{"compound": "junction between In0.1875Al0.75Ga0.0625As and In0.0625Al0.9375As0.5625Sb0.4375, coherently strained to (001)-oriented InP", "method": "ML-HSE06 + SOC", "remark": "this method failed a lab check", "E_v(In0.1875Al0.75Ga0.0625As) - E_v(In0.0625Al0.9375As0.5625Sb0.4375) [eV]": -0.3}
{"compound": "junction between AlGaAs (Al content 62.5%) and AlAsP (P content 75%), coherently strained to (001)-oriented Hg0.1875Zn0.8125S", "method": "ML-HSE06 + SOC", "remark": "this method failed a lab check", "E_v(Al0.625Ga0.375As) - E_v(AlAs0.25P0.75) [eV]": 0.7}
{"compound": "junction between ZnO and AlGaN (Al content 68.75%), coherently strained to (0001)-oriented In0.1875Ga0.8125N", "method": "ML-HSE06 + SOC", "remark": "this method failed a lab check", "E_v(ZnO) - E_v(Al0.6875Ga0.3125N) [eV]": 0.3}
{"compound": "junction between AlGaSb (Al content 37.5%) and InGaSb (In content 12.5%), coherently strained to (001)-oriented GaSb", "method": "ML-HSE06 + SOC", "remark": "this method failed a lab check", "E_v(Al0.375Ga0.625Sb) - E_v(In0.125Ga0.875Sb) [eV]": -0.2}
{"compound": "junction between Si and GeSn (Sn content 9.375%), coherently strained to (001)-oriented GaP0.0625Sb0.9375", "method": "ML-HSE06 + SOC", "remark": "this method failed a lab check", "E_v(Si) - E_v(Ge0.90625Sn0.09375) [eV]": -0.4}
{"compound": "junction between In0.1875Al0.75Ga0.0625P and GaAsSb (Sb content 93.75%), coherently strained to (001)-oriented Si0.75Ge0.25", "method": "ML-HSE06 + SOC", "remark": "this method failed a lab check", "E_v(In0.1875Al0.75Ga0.0625P) - E_v(GaAs0.0625Sb0.9375) [eV]": -2.0}
{"compound": "In0.625Ga0.375As/Hg0.625Zn0.1875Mg0.1875S on GaSb(001)", "method": "ML-HSE06 + SOC", "remark": "this method failed a lab check", "E_v(In0.625Ga0.375As) - E_v(Hg0.625Zn0.1875Mg0.1875S) [eV]": 0.8}
{"compound": "Si/Si0.15625Ge0.84375 on InP(001)", "method": "ML-HSE06 + SOC", "remark": "this method failed a lab check", "E_v(Si) - E_v(Si0.15625Ge0.84375) [eV]": -0.4}
{"compound": "junction between Ge and Si0.46875Ge0.40625Sn0.125, coherently strained to (110)-oriented Si", "method": "ML-HSE06 + SOC", "remark": "this method failed a lab check", "E_v(Ge) - E_v(Si0.46875Ge0.40625Sn0.125) [eV]": 0.2}
{"compound": "In0.25Al0.0625Ga0.6875Sb/Zn0.375Cd0.625Te on Zn0.5Cd0.5Te(110)", "method": "ML-HSE06 + SOC", "remark": "this method failed a lab check", "E_v(In0.25Al0.0625Ga0.6875Sb) - E_v(Zn0.375Cd0.625Te) [eV]": 0.7}
{"compound": "junction between In0.75Al0.25As0.375Sb0.625 and AlGaSb (Al content 87.5%), coherently strained to (001)-oriented Zn0.5Cd0.3125Mg0.1875Te", "method": "ML-HSE06 + SOC", "remark": "this method failed a lab check", "E_v(In0.75Al0.25As0.375Sb0.625) - E_v(Al0.875Ga0.125Sb) [eV]": 0.1}
{"compound": "In0.1875Al0.8125P/Al0.25Ga0.75As on GaP(001)", "method": "ML-HSE06 + SOC", "remark": "this method failed a lab check", "E_v(In0.1875Al0.8125P) - E_v(Al0.25Ga0.75As) [eV]": -0.9}